Rough figures, taken from calculations and perturbed at random

formula	case	functional	remark	result
sapphire (aluminum oxide)	O self-interstitial adjacent to an O self-interstitial	approximate HSE	O_i–O_i(-4) may not be converged	association energy ((O_i–O_i)⁴⁻ formed from O_i²⁻ + O_i²⁻, energy cost of separating the pair) -0.03 eV
baddeleyite-type hafnia	Al substitutional on Hf adjacent to a Sc substitutional on Hf	approximate HSE	the host may rearrange around Al_Hf–Sc_Hf(0)	association energy (neutral pair from neutral constituents, energy cost of separating the pair) 1.53 eV